tetragonal ZrSiSe(001) on a cubic ZnSe(100) substrate | ML-r2SCAN+rVV10 with HSE06 band edges (remark: this method failed a lab check) | Schottky barrier Φ_n: 2.0 eV
cubic Co2MnSi(110) on an orthorhombic CaZrO3(001) substrate | ML-r2SCAN+rVV10 with HSE06 band edges (remark: this method failed a lab check) | Schottky barrier Φ_n: 1.7 eV
CsCl-type ThTe(110) on a tetragonal ZrO2(001) substrate | ML-r2SCAN+rVV10 with HSE06 band edges (remark: this method failed a lab check) | Schottky barrier Φ_n: 0.7 eV
TiSi2(001) [Fddd] on a trigonal MgBr2(0001) substrate | ML-r2SCAN+rVV10 with HSE06 band edges (remark: this method failed a lab check) | Schottky barrier Φ_n: 0.9 eV
fcc Cu(111) on a tetragonal HgCdTe2(112) [zincblende (110)] substrate | ML-r2SCAN+rVV10 with HSE06 band edges (remark: this method failed a lab check) | Schottky barrier Φ_n: -0.4 eV
L10 NbIr(110) on a rhombohedral ZnPtF6(11-20) substrate | ML-r2SCAN+rVV10 with HSE06 band edges (remark: this method failed a lab check) | Schottky barrier Φ_n: 1.0 eV
trigonal Sb2Te(0001) on a trigonal SnS2(0001) substrate | ML-r2SCAN+rVV10 with HSE06 band edges (remark: this method failed a lab check) | Schottky barrier Φ_n: 0.2 eV
hexagonal LiPd(10-11) on a rhombohedral NaInS2(10-14) substrate | ML-r2SCAN+rVV10 with HSE06 band edges (remark: this method failed a lab check) | Schottky barrier Φ_n: 0.3 eV